Estimates, from a fitted model

For each compound: ML-estimated shear modulus [GPa]; ML-estimated characteristic Debye temperature [K]
N1 P1 Sr3: 39.9, 325
Ni1 O7 S2: 35.1, 461
Cu₅Sn₃ intermetallic: 40.1, 289
Ni2.4Mn0.6Si: 71, 407
Na2Li6MnH24W6O36: 18.3, 338
SiC₁.₀₁₇Ni₀.₀₀₇₅B₀.₀₀₇₅: 177, 1068
ZrRe₅ intermetallic: 109, 298
Ni₂SnO₄ (nickel tin oxide): 74, 494
LaCdNi4 (P6/mmm): 46.8, 303
Ca7Ni4Sb12.92As0.08: 26.3, 238
Ni₀.₀₅Mg₀.₉₅F₂ (nickel magnesium fluoride): 57, 636
In1 O16 P4 Sn4 Tl1: 23.0, 290
B4 Hf1 Pt1 Ta10 W1: 133, 355
Br₀.₆Mn₂.₄: 35.8, 291
Ba2 Cl1 Na1 O6 (Fm3̄m, No. 225): 38.1, 369
NbVRh₀.₁Mo₀.₉ intermetallic: 61, 356
yttrium zirconate pyrochlore: 91, 579
V8Fe: 59, 434
Zr₂.₁₈Ni₂Si₀.₈₂ (zirconium nickel silicide): 72, 390
Al₁.₉₆V₀.₀₄Fe₀.₁₈Zn₀.₇₄Ni₀.₀₈O₄ (Fd3̄m, No. 227): 100, 732
Ni4Sb8.51Sn3.49: 40.1, 237
Sc6As5: 55, 362
C1 Se1 Ti2: 108, 621
GdFeGe: 49.3, 300
Cl3 O9 Tm1: 13.8, 261
BeBi₂O₄ (beryllium bismuth oxide): 31.5, 265
B2 O1 Sr2: 51, 421
O4 Pd2 Si1: 44.9, 393
Bi₁.₂₂Sb₀.₇₈Te₃: 19.3, 163
Ti₀.₉₅Zr₀.₀₅C₀.₉ (titanium zirconium carbide): 187, 901
HgSe0.98S0.02: 14.8, 146
Cu1 Ge2 Mg1 O6: 61, 509